Machine-learning estimates for possibly hypothetical materials

formula & space group & system & functional & remark & result \\
\hline
GaS & P-6m2 & N on S's site & ML-DD-RSH-CAM & further charges may be stable & donor level (+1/0) above E$_v$ 0.43 eV \\
tetragonal Al$_3$Mn$_2$V & P4mm, no. 99 & - & ML-r2SCAN meta-GGA & - & G 76 GPa \\
rhombohedral Sb$_2$Te$_2$Se & R-3m, no. 166 & Cl$_\text{Se}$, under the most favorable growth conditions for the defect & ML-r2SCAN+rVV10 with HSE06 band edges & further charges may be stable & formation energy (E$_F$ = E$_g$/2) 0.61 eV \\
tetragonal Ga$_4$AuY$_5$ & P4/mmm, no. 123 & - & ML-r2SCAN meta-GGA & - & intraband plasma frequency 3.29 eV \\